Machine-learned estimates follow: all values approximate what the named method would give, and none is a calculation or measurement. Some random noise has been added.

As for a single S atom replacing Ge in the interfacial region of Mo/Ge(001) (remark: an idealized interface), the dopant segregation energy (positive if the dopant prefers the semiconductor interior to every interface site) with ML-r2SCAN comes out at -2.64 eV.
For a system consisting of interstitial Nb and a single Ta interstitial on neighbouring sites in SiGe, ordered as zinc blende (the real alloy is random), the ML-HSE06 association energy (energy released on pairing, with all species neutral) is about 0.64 eV.
The entry for the N-on-Ge substitution at the interface that Ge(111) forms with Lu3Si5 (remark: an idealized interface) records the ML-r2SCAN segregation energy (dopant energy at the best interface site minus that inside the semiconductor) as -3.5 eV.
If ML-HSE06 is used for an extra Zr atom between lattice sites captured by the V_Si defect in SiGe, the resulting defect binding energy (pair and separate parts all uncharged, positive means bound) is 2.5 eV.
The complex binding energy (sum of the two neutral formation energies minus that of the neutral pair) for one Ni atom in place of a host Ge atom immediately neighbouring one Ru atom in place of a host Ge atom in SiGe, ordered as zinc blende (the real alloy is random), according to ML-HSE06, is 0.1 eV.
